Within an ML model of a dielectric-dependent hybrid + spin-orbit coupling, the SrₓPb₁₋ₓSnO₃ (x = 0.5)/CaTiO₃ heterojunction on BiScO₃(001) (remark: this method failed a lab check) is found to have a hole barrier from the first layer into the second of 0.4 eV.
Within ML-HSE, Zn2NiF6 in P21212 is found to have an electronic permittivity of 2.4.
the SrGeO₃/LaAlO₃ heterojunction on SrTi₀.₅Ge₀.₅O₃(001) was studied in an ML model of a dielectric-dependent hybrid + spin-orbit coupling (remark: this method failed a lab check), where its electron barrier from the first layer into the second equals 3.2 eV.
Within ML-r2SCAN+rVV10 with HSE06 band edges, In (101) on a BaSO₄ (001) (baryte type) substrate is found to have an electron barrier of 3.7 eV.
Within ML-r2SCAN+rVV10 with HSE06 band edges, Pb (111) on a SiO₂ (0001) (quartz structure) substrate is found to have an electron barrier of 1.9 eV.
Within ML-r²SCAN, a neutral Se vacancy in AgZn2BSe4 in I-4 (Se-rich) is found to have a formation energy of 2.6 eV.
Within ML-r2SCAN+rVV10, Y₂O₃-GeO₂-Na₂O glass (36.8 mol% Y₂O₃ and 10.3 mol% Na₂O, balance GeO₂) (remark: a learned potential made the glass) is found to have a density of 4.7 g/cm³.
Within ML-HSE, an oxygen antisite on the fluorine site in C₁₉H₁₂F₆O in Pc (remark: further charges may be stable) is found to have a transition level above valence band (0/-1) of 1.9 eV.